Estimates, from a fitted model

Columns: ML-estimated band gap [eV]; ML-estimated bulk modulus [GPa]; ML-estimated ion-clamped dielectric constant
In2SrSiS6 2.98 39.6 5.4
Cs3Hg2Cl7 3.74 15.5 2.92
InGa4AgSe8 1.83 40.2 6.8
Ba3Bi2SeO9 2.58 76 4.48
Lu0.7Er0.3VO4 3.65 141 3.99
TbIn7Ni2S14 1.22 66 7.4
Tl3Bi2Te3As3 0.37 31.5 21.6
SrMg3Ti4O12 3.44 181 4.91
Ca3LaSb2O9 4.34 129 3.67
Li11Ta2GaSi2O16 5.35 91 3.11
Y2Zn(SeO3)4 4.71 43.8 3.40
Bi2MoO5 1.44 58 6.3
Mg3Sc0.04Sb1.98Te0.02 0.87 39.7 11.7
Ti2PdS5 0.56 55 15.0
AgZr0.91W1.09O6 3.08 131 5.0
Gd2Na2Sb2Se9 1.24 36.2 8.7